crystal	method	remark	Schottky barrier Φn [eV]
Ir3Ge7 (100)/Li2UO4 (001) (I4/mmm)	ML-r2SCAN+rVV10 with HSE06 band edges	this method failed a lab check	0.78
TmMg (110)/InGaSb2 (001) [zincblende (100)]	ML-r2SCAN+rVV10 with HSE06 band edges	this method failed a lab check; 4f levels left out	0.03
TaSi2 (10-10)/BaSiN2 (010)	ML-r2SCAN+rVV10 with HSE06 band edges	this method failed a lab check	2.07
Ti2AlN (0001)/AgScSe2 (10-12)	ML-r2SCAN+rVV10 with HSE06 band edges	this method failed a lab check	0.18
VH2 (111)/PbBi2S4 (100)	ML-r2SCAN+rVV10 with HSE06 band edges	this method failed a lab check	-0.21
Pd (100)/AlAs (110)	ML-r2SCAN+rVV10 with HSE06 band edges	this method failed a lab check	0.95
CoGa3 (111)/RhF3 (0001)	ML-r2SCAN+rVV10 with HSE06 band edges	this method failed a lab check	1.24
Na (110)/Mg2PN3 (100), coincidence cell 2	ML-r2SCAN+rVV10 with HSE06 band edges	this method failed a lab check	2.87
Ti2AlN (0001)/Ga2AsP (100) [zincblende (110)], coincidence cell 3	ML-r2SCAN+rVV10 with HSE06 band edges	this method failed a lab check	0.76
TiAl (101)/MgGeAs2 (110)	ML-r2SCAN+rVV10 with HSE06 band edges	this method failed a lab check	0.51
MnSb (10-10)/ScF3 (100), coincidence cell 2	ML-r2SCAN+rVV10 with HSE06 band edges	this method failed a lab check	2.08
Ta5Si3 (101)/rhombohedral Al2O3 (0001)	ML-r2SCAN+rVV10 with HSE06 band edges	this method failed a lab check	3.97
Zr (0001)/GaAs (110)	ML-r2SCAN+rVV10 with HSE06 band edges	this method failed a lab check	0.53
TaSi2 (0001)/CsBr (110)	ML-r2SCAN+rVV10 with HSE06 band edges	this method failed a lab check	1.97
LuIr2 (110)/RbBr (110)	ML-r2SCAN+rVV10 with HSE06 band edges	this method failed a lab check	1.42
ScSb (100)/LaSeF (10-10)	ML-r2SCAN+rVV10 with HSE06 band edges	this method failed a lab check	0.52